Estimates for ideal, clean interfaces

Formula; Method; Ideal work of separation (W_sep) [J/m2]
Fd-3m TiW(110) [bcc (110)] on P-3m1 TiSe2(0001); ML-predicted r2SCAN+rVV10; 2.12